Surrogate-model predictions

[surrogate HSE06] rutile GeO2, Mg on Ge's site next to S on O's site (remark: shallow levels aren't counted): thermodynamic charge transition level (-1/-2) from the valence band = 2.05 eV
[surrogate HSE06] monoclinic HfO2, boron at a hafnium site paired with a Ba_Hf substitution (remark: shallow levels aren't counted): ε(0/-1) referenced to the valence band edge = 0.9 eV
[estimated HSE06] hexagonal BN, La on B's site next to a vacancy of B (remark: shallow levels aren't counted): 0/-1 charge-state transition energy above the VBM = 2.72 eV
[estimated HSE06] 3C-SiC, nearest-neighbour configuration of an extra O atom between lattice sites and the Sc_Si substitutional defect (remark: shallow levels aren't counted): position of the 0/-1 level above the VBM = 1.06 eV